A fitted model's guesses for materials that may not exist (not first-principles results)

ML-r2SCAN predicts that the (21-34) surface of ScBrS3 (space group R-3) has an ionization potential of 6.30 eV.
ML-r2SCAN predicts that the (01-15) surface of Cs2RbCl3O12 (space group R-3m) has an ionization potential of 7.38 eV.
ML-r2SCAN+rVV10 gives the (110) surface of Cs2Zr2O5 (space group C2/m) an ionization potential of 4.11 eV.
ML-r2SCAN gives the scandium digermanate (110) surface (space group C2/m) an ionization potential of 7.70 eV.
ML-r2SCAN gives the Al15 In17 O48 (001) surface (space group P1̄) an ionization potential of 6.43 eV.
ML-r2SCAN predicts that the (110) surface of Ba2SrTi3O9 (space group Cmm2) has an ionization potential of 5.90 eV.
ML-r2SCAN+rVV10 predicts that the (100) surface of BeCd2HgTe2S2 (space group P1) has an ionization potential of 5.63 eV.
ML-r2SCAN+rVV10 predicts that the Ac1 Cl1 I2 (110) surface (space group I4/m) has an ionization potential of 6.85 eV.
ML-r2SCAN predicts that the Ag1 La2 O10 Sb1 Te2 (1̄22) surface (space group P1̄) has an ionization potential of 5.54 eV.
ML-r2SCAN gives the Al1 Co3 In1 O6 (112̄0) surface (space group R3m) an ionization potential of 4.66 eV.
ML-r2SCAN+rVV10 predicts that the (001) surface of RbLaO2 (space group Pmmn) has an ionization potential of 2.27 eV.
ML-r2SCAN gives the (11-20) surface of PbLaRhTiO6 (space group R3) an ionization potential of 5.21 eV.